Estimated by a model fitted to DFT

baddeleyite-type HfO2, complex of P substituting for O and Ag substituting for Hf at nearest-neighbour separation by ML-predicted HSE06 -> binding energy of the 0 complex 3.82 eV
4H-SiC, C vacancy next to a Ni_i interstitial by ML-HSE06 -> complex binding energy for total charge +2 1.4 eV
diamond cubic Si in Fd-3m, nearest-neighbor pair of Bi replacing a Si atom and Ag on the Si site by estimated HSE06 -> charge-conserving binding energy for Ag_Si(-1) + Bi_Si(0) → Ag_Si–Bi_Si(-1) 1.21 eV
α-quartz SiO2, substitutional Be on the Si site with a single Fe interstitial as its nearest neighbour by ML-predicted HSE06 -> fixed-charge binding energy (q = 0) 3.49 eV